Surrogate-model predictions

Formula  Theory  Remark  Work of separation [J/m²]
Pm-3m TiRe(110) on R-3m KLaTe2(0001)  ML-predicted r²SCAN+rVV10  this method failed a lab check: work of separation  0.4
R-3m RbLuO2(10-14) on Cmcm NaAlF4(010)  ML-predicted r²SCAN+rVV10  -  0.55
ScSb (100) [Fm-3m]/Ti3B4 (001) [Immm]  ML-predicted r²SCAN+rVV10  -  1.85
Pm-3m TiRu(111) on R-3m RbLaS2(0001)  ML-predicted r²SCAN+rVV10  this method failed a lab check: work of separation  0.46
Sc3InN (110) [Pm-3m]/Be (0001) [P63/mmc]  ML-predicted r²SCAN+rVV10  -  2.09
NbGa3 (001) [I4/mmm]/RuAl (111) [Pm-3m]  ML-predicted r²SCAN+rVV10  -  4.28
LiZn (100) [Fd-3m]/PbSe (110) [Fm-3m]  ML-predicted r²SCAN+rVV10  this method failed a lab check: work of separation  0.94
TaN (10-11) [P-6m2]/CoB (110) [Pnma]  ML-predicted r²SCAN+rVV10  -  4.77
SiO2 (10-11) [P3221]/CuGaTe2 (110) [I-42d]  ML-predicted r²SCAN+rVV10  -  1.11
YGe3 (001) [Cmcm]/Ti (0001) [P63/mmc]  ML-predicted r²SCAN+rVV10  -  3.36
MgPd (110) [Pm-3m]/Au (100) [Fm-3m]  ML-predicted r²SCAN+rVV10  -  2.69
interface between Os (0001) and SrO (001) (rock salt type)  ML-predicted r²SCAN+rVV10  this method failed a lab check: a work of adhesion's change between two substrates  1.02
Fm-3m Li3Sb(110) on P41212 SiO2(001)  ML-predicted r²SCAN+rVV10  -  2.1
Al(111) on Ta2B(101) (CuAl2 structure)  ML-predicted r²SCAN+rVV10  this method has passed no lab check, and failed one on pairs that react  3.69
PdGe (111) [Pnma]/MgAg (110) [Pm-3m]  ML-predicted r²SCAN+rVV10  -  2.19
MoSe2 (0001) [P63/mmc]/CaCd2As2 (0001) [P-3m1]  ML-predicted r²SCAN+rVV10  -  0.43